Estimated by a model fitted to DFT

* NbAs(103)/Ti₉Se₂(100) interface: ML-r²SCAN+rVV10 work of separation W_sep 3.8 J m-2
* ScB₂(112̄0)/Mg₃NF₃(100) interface: ML-r²SCAN+rVV10 (remark: this method failed a lab check: work of separation) work of separation W_sep 1.41 J m-2
* Sn(100)/Sr₂TiO₄(001) interface: ML-r²SCAN+rVV10 (remark: this method failed a lab check: a work of adhesion's change between two substrates) work of separation W_sep 0.66 J m-2
* SrHg(100)/Bi₂SiO₅(100) interface: ML-r²SCAN+rVV10 (remark: this method failed a lab check: work of separation) work of separation W_sep 2.54 J m-2
* F-43m VFeSb(100) on F-43m LiAlSi(100): ML-r²SCAN+rVV10 work of separation W_sep 3.1 J m-2
* Fm-3m YB12(111) on P6/mmm MgB2(10-10): ML-r²SCAN+rVV10 work of separation W_sep 3.89 J m-2
* Fd-3m Gd2Sn2O7(110) on P-62m NaO(10-10): ML-r²SCAN+rVV10 work of separation W_sep 1.28 J m-2
* AgInO₂(011̄2)/hexagonal GaN(101̄0) interface: ML-r²SCAN+rVV10 work of separation W_sep 1.39 J m-2
* MnIr(112)/TiIr₃(100) interface: ML-r²SCAN+rVV10 work of separation W_sep 4.89 J m-2
* TiRu(111)/Ag₃Sn(001) interface: ML-r²SCAN+rVV10 work of separation W_sep 3.27 J m-2
* In(101)/TiGe₂(010) interface: ML-r²SCAN+rVV10 work of separation W_sep 1.39 J m-2
* V(111)/YbHg(110) interface: ML-r²SCAN+rVV10 work of separation W_sep 2.65 J m-2